Throughout this document, values are a machine-learned model's estimates of what the named functional would produce, not calculations or measurements. Some random noise has been added.

Based on ML-predicted r2SCAN, the dopant segregation energy (positive if the dopant prefers the semiconductor interior to every interface site) for an interface between CaAl2 and Si(001) containing C occupying one Si site (remark: an idealized interface) is estimated at 0.1 eV.
For the Zn (hcp)/Ge(001) heterointerface hosting substitutional B on the Ge site (remark: an idealized interface), we find the ML-predicted r2SCAN best-site segregation energy to be -0.6 eV.
With ML-predicted r2SCAN, the interfacial segregation energy for the C_Si substitutional defect located at the Si(111)/Ta2Co boundary (remark: an idealized interface) is -0.5 eV.
With ML-predicted r2SCAN, the interfacial segregation energy for an extra Nb atom between lattice sites at the NbGa3/SiGe(001) interface (remark: an idealized interface) is about -2.0 eV.
This section concerns the amorphous Ta0.6Si0.4O2.3/Si(001) heterointerface hosting Cr at an interstitial site (remark: an idealized interface; a learned potential made the glass), whose solute segregation energy (energy with the dopant at its preferred interface site less that with it in the semiconductor) in ML-predicted r2SCAN is -0.13 eV.
For the bulk-to-interface segregation energy for an extra Zr atom between lattice sites placed at the BaSi6 (relaxed from COD 8103027)-on-Si(001) interface (remark: an idealized interface), the ML-predicted r2SCAN value is -1.66 eV.
At the ML-predicted r2SCAN level, the interfacial segregation energy for Ge substituting for Si at the junction of ScAl3 and Si(110) (remark: an idealized interface) is -0.1 eV.
[ML-predicted r2SCAN] The interface segregation energy (lowest-energy interface site minus semiconductor bulk site) for the Pt_i defect at the V3Ge (relaxed from COD 1538974)/SiGe(001) interface (remark: an idealized interface) is -2.9 eV.
The ML-predicted r2SCAN data give the best-site segregation energy (interface minus semiconductor interior) for an interface between Na and Si(001) containing interstitial N (remark: an idealized interface) as about -1.92 eV.
Going by ML-predicted r2SCAN, the segregation energy per atom (most stable interface position minus a position inside the semiconductor) for the Cu_i defect where TaGe2 meets Si(001) (remark: an idealized interface) should be -1.5 eV.
For substitutional Mg where Sc2Pt meets Si(001) (remark: an idealized interface), the ML-predicted r2SCAN interfacial segregation energy (energy at the preferred interface site, taking the semiconductor interior as zero) is about -3.4 eV.
For reference, the ML-predicted r2SCAN interfacial segregation energy for one B atom in place of a host Ge atom sitting between the LaSi2 (ThSi2 type) film and the Ge(001) surface (remark: an idealized interface) is about -0.72 eV.
